At the ML-r2SCAN+rVV10 level, the Pb(001)–MgO(001) (rock salt structure) interface (remark: this method failed a lab check) shows a W_sep of 0.38 J/m^2. At the ML-r2SCAN+rVV10 with HSE06 band edges level, 1L-GaTe supported on ZrTe2 (remark: this method failed a lab check) shows an n-SBH of 1.38 eV. At the ML-r²SCAN level, As3 Ca2 Pd1 Ru4 (space group P-4m2) shows a plasma energy of 2.92 eV. At the ML-r2SCAN+rVV10 level, 2L-Ta3SeI7 (remark: this method failed a lab check) shows a work of separation W_sep of 0.264 J/m^2. According to ML-r2SCAN+rVV10, cubic ZnS(110)/trigonal Nd2O2Se(0001) (remark: this method failed a lab check) has a W_sep of 0.72 J/m^2. At the ML-r²SCAN level, Bi and V on each other's sites in VBi2 (space group C2/m) (charge: 0) shows a formation energy of a pair of neighbouring anti-site defects of 2.75 eV. At the ML-r2SCAN+rVV10 level, the (001) surface of NaCa2SbTe (space group P21/m) shows an ionization potential (IP) of 3.61 eV. At the ML-r2SCAN with HSE06's shift level, amorphous As12Te70Sb18 (remark: a learned potential made the glass; this method failed a lab check) shows a predicted optical band gap (Tauc) of 0.52 eV. According to ML-r²SCAN, Cu with Mg in solid solution (850 K) has a free energy of grain boundary segregation of -0.44 eV. At the ML-r2SCAN+rVV10 with HSE06 band edges level, V_S in Cs1 Cu1 Fe2 S1 Se3 (space group Imm2) (under the most favorable growth conditions for the defect) (remark: further charges may be stable) shows an energy of defect formation with the Fermi level at the gap centre of 1.68 eV. At the ML-r²SCAN level, Ru5 Ti1 (space group Fmmm) shows a bulk modulus B0 of 283 GPa. At the ML-r²SCAN level, Ta3B6Os3W10 (space group P-1) shows a bulk modulus B0 of 340 GPa. At the ML-r2SCAN+rVV10 level, Ga2 Hf1 S6 Zn1 (space group P-1) shows a CBM effective mass of 0.61 m₀. At the ML-r2SCAN+rVV10 with HSE06 band edges level, the cubic BaO(100)/orthorhombic LaOS(201) heterointerface shows a valence band discontinuity ΔEv (positive if higher in BaO) of -0.60 eV. According to ML-r2SCAN+rVV10, amorphous ZnO–MgO–HfO2–In2O3 (51.8 mol% ZnO, 32.5 mol% MgO, 14.2 mol% HfO2, 1.5 mol% In2O3) (remark: a learned potential made the glass) has a density of 5.65 g/cm³. At the ML-HSE06 level, the (31-1) surface of Ba2NiThO6 (space group C2/m) (from the bulk band edges) shows an ionization potential (IP) of 6.59 eV.